To the reader: each result here is what a machine-learned model estimates the named functional would give, not a calculation or measurement. Some random noise has been added.

The estimated HSE06 result for the complex binding energy (sum of the two neutral formation energies minus that of the neutral pair) of the first-neighbour pair formed by a single Li atom replacing Ge and the Cd-on-Ge substitution in SiGe is 2.15 eV.
Based on estimated HSE06, the association energy (energy released on pairing, with all species neutral) for the 1NN complex of one Pd atom in an interstitial position with Br at a site normally held by O in SnO (P4/nmm) is estimated at 0.6 eV.
Our estimated HSE06 estimate of the neutral binding energy (referenced to the two isolated neutral defects, positive if pairing is favoured) for the Mo_Zn substitutional defect next to a single Mg atom replacing Zn in ZnO (P63mc) is 0.8 eV.
Within estimated r2SCAN, the best-site segregation energy for one Ti atom in an interstitial position located at the Si(111)/Ti3Pt5 boundary (remark: an idealized interface) comes to -1.91 eV.
The estimated r2SCAN data give the bulk-to-interface transfer energy (dopant energy at the best interface site minus that in the semiconductor) for the B_i defect sitting between the HfIr3 film and the SiGe(110) surface (remark: an idealized interface) as -4.76 eV.
System: a film of TiN(001) on caesium chloride-type RuSi(110) with Al at a dose of 6.5e14 cm^-2 at the interface (remark: this method has passed no lab check, and failed one on pairs that react); functional: estimated r2SCAN+rVV10; relaxed separation work (lower of the values for leaving the impurity on the film or on the substrate): 1.98 J/m².
Estimated HSE06 predicts the pair dissociation energy (energy needed to split the neutral pair into isolated neutral defects) for the nearest-neighbour configuration of substitutional Zn on the Ge site and a single Ca atom replacing Ge in germanium to be 1.5 eV.
Property: interface segregation energy (lowest-energy interface site minus semiconductor bulk site); system: substitutional Be at the boundary between Si(110) and a film of HfZn2 (relaxed from COD 7221109) (remark: an idealized interface); estimated r2SCAN value: -1.6 eV.
Estimated HSE06 | a dopant-vacancy complex of composition Ge3TeV in silicon | overall cluster binding energy (all species neutral, positive when more stable than the fully separated parts) | 3.9 eV
Within the estimated HSE06 approximation, the association energy (energy released on pairing, with all species neutral) for the vanadium interstitial as a nearest neighbour of the Si-on-O substitution in rutile GeO2 takes the value 1.5 eV.
We report the estimated HSE06 association energy (energy released on pairing, with all species neutral) for an extra Ti atom between lattice sites next to C at a site normally held by O in rutile GeO2 as 4.7 eV.
Estimated r2SCAN+rVV10 interfacial work of separation for Co(0001) on zircon-type ScPO4(100) with a sheet density of 1.1e15 F atoms per cm² between them (remark: this method failed a lab check: a work of adhesion's change between two substrates): about 0.6 J/m².
We consider the first-neighbour pair formed by the Se_Te substitutional defect and the S_i defect in CdTe, for which the estimated HSE06 neutral-state binding energy is 0.49 eV.
For a single Ag interstitial with a single F atom replacing Te as its nearest neighbour in ZnTe (remark: all defects neutral), the pairwise binding energy at the estimated HSE06 level of theory is 0.6 eV.
The estimated r2SCAN data give the relaxed adhesion energy (work per area to split the interface, minimized over which surface keeps the impurity) for the Au(111)/Sc2O3(110) (bixbyite structure) junction incorporating 11.7 atoms/nm² of F (remark: not checked against measurements) as 1.0 J/m2.
The binding energy for the 1NN complex of an extra Ru atom between lattice sites with the La_Sc substitutional defect in bixbyite Sc2O3 (remark: all defects neutral), according to estimated HSE06, is 0.1 eV.
Our estimated r2SCAN estimate of the energy of segregation (dopant at the optimal interface site minus dopant in the semiconductor) for the Fe_i defect at an interface site in the PtGe2/Ge(111) stack (remark: an idealized interface) is -2.4 eV.
Entry for Ga on the W sublattice directly beside one Ca atom in place of a host W atom in bulk 2H-WS2 (remark: all defects neutral): estimated HSE06 binding energy = 0.3 eV.
